All values below are estimates from a machine-learned model of what the named method would give, not calculations or measurements. Some random noise has been added.

Checked the ML-HSE06 binding energy for Se on the O sublattice and a single O vacancy on neighbouring sites in BeO (remark: all defects neutral) and got 1.0 eV.
With exchange and correlation described by ML-HSE06, the pair dissociation energy (energy needed to split the neutral pair into isolated neutral defects) for the nearest-neighbour configuration of a single Al atom replacing Si and a single Ge vacancy in SiGe is 1.2 eV.
Using ML-HSE06, we find that the binding energy (neutral pair relative to its separate neutral parts, positive if bound) for a complex of a single Cl atom replacing S and one Cl atom in place of a host S atom at nearest-neighbour separation in zinc-blende ZnS is 0.50 eV.
ML-HSE06 pair stabilization energy (energy saved by combining two neutral defects into a neutral complex) for substitutional Na adjacent to a substitutional Ni atom in Ge (Fd-3m): 1.7 eV.
ML-HSE06 predicts the interstitial trapping energy for the N_i defect held at the vacancy-centred NV cluster in Si (Fd-3m) (remark: all defects neutral) to be 4.4 eV.
With the ML-HSE06 functional, the interstitial trapping energy (energy before capture minus energy after, neutral charge states throughout) for the defect in silicon made by adding the W_i defect to a cluster of one C substituted next to a vacancy works out to 3.93 eV.
Turning to Mg on a host lattice site at the Si(001) face beneath a layer of TiRh3 (remark: an idealized interface), the ML-r2SCAN segregation energy (best interface site versus semiconductor bulk, negative values favour pile-up) amounts to -3.6 eV.
Here the interfacial segregation energy for a single Zn atom replacing Si at the interface of Ni3Sn4 (relaxed from COD 2106093) on Si(001) (remark: an idealized interface) is given by ML-r2SCAN as about -1.46 eV.
[ML-r2SCAN] The segregation energy per dopant atom for Ge on a host lattice site at the HfIr3 (relaxed from COD 1522740)/Si(001) interface (remark: an idealized interface) is -0.1 eV.
In the case of the As_Si substitutional defect at the interface of In on Si(110) (remark: an idealized interface), the dopant segregation energy (positive if the dopant prefers the semiconductor interior to every interface site) from ML-r2SCAN is -1.0 eV.
For Si on the O sublattice adjacent to interstitial H in α-Al2O3, the pair binding energy (neutral charge states, negative if unbound) expected from ML-HSE06 is 4.11 eV.
As for Ni(111)/Hf-ended orthorhombic perovskite-type SrHfO3(010) with an amount of Zr equivalent to 0.15 ML between film and substrate (remark: not checked against measurements), the relaxed adhesion energy (work per area to split the interface, minimized over which surface keeps the impurity) with ML-r2SCAN comes out at 2.04 J/m2.
For the neutral-pair binding energy (positive when the pair is more stable than its separate neutral parts) of a defect pair in SiGe (F-43m) with Sc at a site normally held by Ge next to Se on the Ge sublattice, ML-HSE06 yields about 1.3 eV.
Applied to the Sb-on-P substitution immediately neighbouring the Pd interstitial in InP, ML-HSE06 gives the association energy (energy released on pairing, with all species neutral) as 0.4 eV.
Evaluating the neutral-pair binding energy for the first-neighbour pair formed by Al on the Ge sublattice and Ni at a site normally held by Ge in SiGe (F-43m) with ML-HSE06 gives -0.1 eV.
[ML-HSE06] The binding energy (cost of moving the two defects far apart, all species neutral) for Sc on the Si sublattice and the Nb interstitial in adjacent positions in the Si lattice is 2.1 eV.
The ML-HSE06 pair binding energy (energy of the isolated neutral defects minus that of the neutral pair) for Co at an interstitial site with the Ta interstitial as its nearest neighbour in GaAs (F-43m) is 1.68 eV.
